interface of gallium antimonide with InAsP (93.75% P) grown on InAs(001)
functional: ML-HSE06 with spin–orbit coupling
remark: this method failed a lab check
ΔE$_{v}$ (GaSb relative to InAs$_{0.0625}$P$_{0.9375}$): 0.8 eV